an ML model of the study of adsorption in HSE06 (starting from r²SCAN's structures) predicts that the (011) surface plane of YSn2 (Fddd) has an adsorption energy of CH3 by HSE06 of 0.55 eV.
ML-r²SCAN+rVV10 with HSE06 band edges predicts that CoSi2 (111) (Fm-3m)/4H SiC (0001)A, coincidence cell 2 (remark: this method failed a lab check) has an electron barrier of 1.59 eV.
ML-DFT (r2SCAN) predicts that a neutral Cu vacancy in Cu2HgGeTe2S2 (Fmm2) (Cu-rich) has a defect formation energy of 0.22 eV.
ML-r²SCAN+rVV10 predicts that Au (001) on Al2SiO5 (101) (andalusite structure) (remark: this method failed a lab check) has a work of separation of 0.61 J/m².